Estimated by a model fitted to DFT

| Formula | Theory | Work of separation W<sub>sep</sub> [J m⁻²] |
|---|---|---|
| P63/mmc Lu(0001) on I4/m Zr5Te4(100) | ML-r2SCAN+rVV10 | 1.4 |